formula, method, remark, electron barrier [eV]
YSe contact on 3C-SiC (001), ML-r2SCAN with HSE06 band edges, this method failed a lab check, 0.66
"BaGe contact on Si (111), with Bi segregation", ML-r2SCAN with HSE06 band edges, this method failed a lab check, 0.55
ZrAg contact on diamond (111), ML-r2SCAN with HSE06 band edges, this method failed a lab check, 4.06
ScSi contact on O-terminated diamond (001), ML-r2SCAN with HSE06 band edges, this method failed a lab check, 3.27
ScNi2Ga contact on ZnO (000-1), ML-r2SCAN with HSE06 band edges, this method failed a lab check, -0.07
Pt7Cu on Si(001), ML-r2SCAN with HSE06 band edges, this method failed a lab check, 0.64
NbB on BeTe(001), ML-r2SCAN with HSE06 band edges, this method failed a lab check, 1.96
"NiSb2 on Si(001), with segregated Mg", ML-r2SCAN with HSE06 band edges, this method failed a lab check, 0.54